However they are worded, all statements below give machine-learned estimates of the named method's results, not calculations or measurements. Some random noise has been added.

With the ML-predicted r2SCAN functional, the segregation energy (energy change on moving the dopant from inside the semiconductor to its most stable interface site) for an interstitial vanadium atom located at the Ge(111)/Mo3Si boundary (remark: an idealized interface) works out to -3.2 eV.
At the ML-predicted r2SCAN level, the segregation energy (negative when the best interface site is more stable than a site inside the semiconductor) for Sb on the Si sublattice at the buried interface of amorphous La2O3-covered Si(001) (remark: an idealized interface; a learned potential made the glass) is about -0.2 eV.
If ML-predicted r2SCAN is used for Cr(110) in contact with niobium monoxide-type NbO(110) across an interface containing 8.0 atoms of S per square nanometre (remark: not checked against measurements), the resulting relaxed film-substrate work of separation is 1.9 J/m².
As for Ta substituting for Si next to one H atom in place of a host Ge atom in SiGe, ordered as zinc blende (the real alloy is random), the pair binding energy (neutral charge states, negative if unbound) with ML-predicted HSE06 comes out at 2.7 eV.
Applied to the Li (bcc)/Ge(110) heterointerface hosting the Cl_i defect (remark: an idealized interface), ML-predicted r2SCAN gives the interface segregation energy (referenced to the dopant inside the semiconductor, negative if the best interface site attracts it) as -4.7 eV.
Q: What is the ML-predicted HSE06 neutral-state binding energy for Re on the Ti sublattice next to the Ag_Ti substitutional defect in rutile TiO2? A: 2.19 eV.
Within ML-predicted HSE06, the binding energy (drop in energy from two distant neutral defects to one neutral pair) for SiGe (F-43m) with B on the Ge sublattice sitting right next to the C_Si substitutional defect comes to -1.1 eV.
As for an overlayer of Ag(111) on TiN(110) (rock salt structure) with an amount of H equivalent to 0.55 ML at the buried interface (remark: this method has passed no lab check, and failed one on pairs that react), the interfacial work of separation with ML-predicted r2SCAN+rVV10 comes out at 1.3 J/m2.
[ML-predicted HSE06] The binding energy (neutral pair relative to its separate neutral parts, positive if bound) for interstitial Zn as a nearest neighbour of the H interstitial in SiGe (F-43m) is about 1.6 eV.
